Output of a DFT surrogate for materials that may not exist:

Q: What does an ML model of a dielectric-dependent hybrid + spin-orbit coupling give for the β-Al₀.₇₅Ga₁.₂₅O₃–β-Al₀.₇₅In₀.₅Ga₀.₇₅O₃ heterointerface grown on β-Al₀.₅Ga₁.₅O₃(2̄01) (remark: this method failed a lab check)?
A: The ΔEc (β-Al₀.₇₅In₀.₅Ga₀.₇₅O₃ relative to β-Al₀.₇₅Ga₁.₂₅O₃) is -0.46 eV.